Wherever a method is named below, the value is a machine-learned estimate of what it would give, not a calculation or measurement. Some random noise has been added.

The ML-estimated HSE06 number for the neutral complex binding energy of the first-neighbour pair formed by one Hf atom in place of a host Ga atom and In substituting for Ga in Ga2O3 is 1.0 eV.
Here the relaxed separation work (lower of the values for leaving the impurity on the film or on the substrate) for Ta(110)/YOF(0001) (rhombohedral oxyfluoride structure) with a sheet density of 6.4e14 C atoms per cm² between film and substrate (remark: not checked against measurements) is given by ML-estimated r2SCAN as 0.5 J/m².
If ML-estimated r2SCAN is used for the Au/Ge(001) interface with one Al atom in place of a host Ge atom (remark: an idealized interface), the resulting interface segregation energy (referenced to the dopant inside the semiconductor, negative if the best interface site attracts it) is -0.3 eV.
The ML-estimated HSE06 prediction for the pair dissociation energy (energy needed to split the neutral pair into isolated neutral defects) of Si containing the Ni interstitial and Li occupying one Si site as nearest neighbours is 2.4 eV.
The ML-estimated HSE06 number for the binding energy (energy released when two neutral defects form a neutral pair) of SiGe, ordered as zinc blende (the real alloy is random) containing a single Zr interstitial and the Au-on-Ge substitution as nearest neighbours is about 2.0 eV.
Density functional theory with ML-estimated HSE06 puts the binding energy (cost of moving the two defects far apart, all species neutral) for substitutional Sb on the Zr site directly beside an extra F atom between lattice sites in ZrO2 (P21/c) at 3.6 eV.
[ML-estimated HSE06] The pair binding energy for a single Zn interstitial with Li occupying one Zr site as its nearest neighbour in Hf0.5Zr0.5O2 in hafnia's polar orthorhombic form, with Hf and Zr in alternate (001) planes (remark: all defects neutral) is 7.2 eV.
Modelling one Hf atom in an interstitial position trapped by a vacant site bordered by four Sb in substitutional positions in Ge (remark: all defects neutral) with ML-estimated HSE06, one finds that the interstitial-to-cluster binding energy is 1.7 eV.
Using ML-estimated HSE06, we find that the vacancy-dopant cluster binding energy (amount by which the neutral cluster lies below all its isolated neutral parts) for a vacancy decorated with two P and one In on adjacent substitutional sites in silicon is 5.32 eV.
The pair binding energy (energy of the isolated neutral defects minus that of the neutral pair) that ML-estimated HSE06 assigns to S occupying one Te site adjacent to Si on the Te sublattice in ZnTe (F-43m) is about 0.2 eV.
The pair dissociation energy (energy needed to split the neutral pair into isolated neutral defects) for the first-neighbour pair formed by H at a site normally held by Ge and Ta at an interstitial site in SiGe, ordered as zinc blende (the real alloy is random), according to ML-estimated HSE06, is 2.5 eV.
The ML-estimated r2SCAN prediction for the segregation energy (best interface site versus semiconductor bulk, negative values favour pile-up) of C at an interstitial site where amorphous Ti0.8B0.2O1.63N0.18 meets SiGe(001) (remark: an idealized interface; a learned potential made the glass) is about -0.79 eV.
Checked the ML-estimated HSE06 interstitial binding energy (relative to the existing neutral cluster and a distant neutral interstitial, positive if bound) for an extra Ru atom between lattice sites bound to a cluster of three Mg substituted next to a vacancy in germanium and got 1.9 eV.
